Wherever a method is named below, the value is a machine-learned estimate of what it would give, not a calculation or measurement. Some random noise has been added.

For the Sb(0001)/W$_{2}$C(111) (ζ-Fe2N type) stack with O at a dose of 4.8e14 cm^-2 between the layers (remark: not checked against measurements), the ML-predicted DFT-r2SCAN film-substrate work of separation (including relaxation, with the impurity remaining on the surface where it is more stable) is 0.06 J m-2.
In ML-predicted DFT-HSE06, the pairing energy (neutral pair from neutral constituents, > 0 is attractive) associated with vanadium at an interstitial site next to Zn at an interstitial site in rutile TiO2 (P4_2/mnm) is about -0.61 eV.
For the bulk-to-interface transfer energy (dopant energy at the best interface site minus that in the semiconductor) of Zn substituting for Si at the interface between PdH and Si(111) (remark: an idealized interface), ML-predicted DFT-r2SCAN yields -2.14 eV.
For a carbon-on-oxygen substitution paired with a strontium-on-yttrium substitution in C-type yttrium oxide, ML-predicted DFT-HSE06 gives the pair binding energy for neutral defects (> 0 is attractive) as 0.8 eV.
For the In(101)/La-terminated La$_{2}$SiO$_{5}$(010) (X1 oxyorthosilicate type) junction incorporating 11.3 atoms of N per square nanometre (remark: not checked against measurements), ML-predicted DFT-r2SCAN gives the separation energy per unit area (after relaxation, impurity kept on the side that minimizes the energy) as 0.05 J m-2.
Note on the P-on-Si substitution at the interface between BaSi (relaxed from COD 2311051) and Si(100) (remark: an idealized interface): segregation energy (best interface site versus semiconductor bulk, negative values favour pile-up) with ML-predicted DFT-r2SCAN is -1.66 eV.
Checked the ML-predicted DFT-HSE06 pairing energy (neutral defects, positive if bound) for the C_Si-Ta_i complex in zinc blende Si0.5Ge0.5 (No. 216, an ordered alloy) and got 0.5 eV.
Using ML-predicted DFT-HSE06, we find that the E_b (neutral defects, energy cost of separating the pair) for the complex formed by a silver dopant on an aluminum site and a bromine dopant on an oxygen site in theta-Al2O3 is 5.5 eV.
As for an extra C atom between lattice sites at the Si(111) face beneath a layer of CoSi$_{2}$ (remark: an idealized interface), the segregation energy (best interface site versus semiconductor bulk, negative values favour pile-up) with ML-predicted DFT-r2SCAN comes out at -1.8 eV.
The ML-predicted DFT-HSE06 number for the binding energy (positive if they attract) (between neutral defects) of Ni on Ge's site next to interstitial Mo in rutile GeO2 (P42/mnm) is 5.59 eV.
The interface segregation energy (lowest-energy interface site minus semiconductor bulk site) obtained with ML-predicted DFT-r2SCAN for interstitial Zn at the Si(100) face beneath a layer of NiAs$_{2}$ (remark: an idealized interface) is -2.37 eV.
If you need the segregation energy per dopant atom for As substituting for Si placed at the CaGe$_{2}$-on-Si(111) interface (remark: an idealized interface), ML-predicted DFT-r2SCAN gives -1.0 eV.
For diamond-cubic germanium (Fd-3m) containing Zn at an interstitial site attached to a vacancy whose nearest neighbours include four Ga, ML-predicted DFT-HSE06 gives the sequential binding energy (energy with which the preformed neutral cluster holds one further neutral interstitial) as 3.20 eV.
